Surrogate-model predictions for known or invented materials

Lu2MoO6 [Cmm2], at 300 K by ML-r²SCAN -> lattice thermal conductivity κ_pure of isotopically pure material 3.0 W/m-K
Ba3In16As7P11 [R-3m], at 300 K by ML-r²SCAN -> lattice thermal conductivity κ_pure of isotopically pure material 3 W/m-K
SrBe2Ag9P35 [Pbcm], at 300 K by ML-r²SCAN -> lattice thermal conductivity κ_pure of isotopically pure material 0.8 W/m-K
PbZr2O6 [C2/m], at 300 K by ML-r²SCAN -> lattice thermal conductivity κ_pure of isotopically pure material 8 W/m-K
K2SnSi3As6 [C2/c] by ML-r²SCAN -> lattice contribution to the thermal conductivity at 300 K (directional average, single isotope per element, r2SCAN + BTE) 1.0 W/m-K
Zn3Cd3Te5Se [Cc] by ML-r²SCAN -> lattice contribution to the thermal conductivity at 300 K (directional average, single isotope per element, r2SCAN + BTE) 4 W/m-K
FeSbO3 [#36], at 300 K by ML-r²SCAN+U -> lattice thermal conductivity κ_pure of isotopically pure material 4 W/m-K
Rb2YSi4O10F [#87], at 300 K by ML-r²SCAN -> lattice thermal conductivity κ_pure of isotopically pure material 1.6 W/m-K